# Values estimated by a neural network for materials that may not exist

crystal & space group & case & functional & remark & result \\
\hline
Sn$_2$VO$_6$ & Pnma & - & ML-r²SCAN+U+rVV10 & - & energy of formation -2.1 eV/atom \\
Na$_4$CrIn$_3$Se$_4$S$_4$(1 0 $\bar{1}$) slab & P$\bar{1}$ & from the bulk band edges & ML-r²SCAN+rVV10 & - & ionization energy 5.1 eV \\
Be$_2$ZnNi$_6$O$_9$ & Imm2 & Fe substituting for Ni & ML-r²SCAN with HSE06 band edges & further charges may be stable & transition level above valence band (+1/0) 2.4 eV \\
MgUB2O7 & Pbcm & - & ML-HSE06 hybrid DFT & - & electronic permittivity 3.0 \\